# Values estimated by a neural network for possibly hypothetical materials (not simulated directly)

Compound & Space group & Functional & Predicted minimum direct energy gap [eV] \\
\hline
bismuth tantalate (BiTaO$_{4}$) & Pbcn, no. 60 & ML-HSE06 & 4.17 \\
Cl6 Na1 Os1 Tl1 & Fm$\bar{3}$m, no. 225 & ML-HSE06 & 1.54 \\
F6 Fr1 Ru1 & R$\bar{3}$, no. 148 & ML-HSE06 & 3.79 \\
Br1 H6 N3 S1 Si10 & P$\bar{1}$, no. 2 & ML-HSE06 & 2.36 \\
ordered Ba$_{0.75}$Sr$_{0.25}$Cl$_{2}$ & I4/mmm, no. 139 & ML-r2SCAN+rVV10 & 5.83 \\
Ga6 Hf1 Mg1 O16 Sn4 & P2$_{1}$, no. 4 & ML-HSE06 & 3.49 \\
Am6 Cu6 Ni2 O42 U9 & P3m1, no. 156 & ML-HSE06 & 1.50 \\
Bi1 F1 O4 Te1 & C2/c, no. 15 & ML-r2SCAN & 2.91 \\
Ba1 Hf1 La2 O6 & P2$_{1}$/c, no. 14 & ML-HSE06 & 5.47 \\
K2 Np1 S4 Sc1 & P2/m, no. 10 & ML-r2SCAN+rVV10 & 0.58 \\
Be1 O6 V2 & R$\bar{3}$m, no. 166 & ML-HSE06 & 3.77 \\
Ga1 In1 S3 Te1 Zn1 & P1, no. 1 & ML-r2SCAN+rVV10 & 1.95 \\
Br2 H1 Y1 & P2$_{1}$/m, no. 11 & ML-HSE06 & 4.47 \\
ordered Sc$_{0.5}$Ga$_{0.5}$N & Pna2$_{1}$, no. 33 & ML-HSE06 & 4.17 \\
Sr4ScRhO8 & P2/m & ML-r2SCAN+U & 0.33 \\
Cs2K2ThO4 & C2/m & ML-r2SCAN & 2.16 \\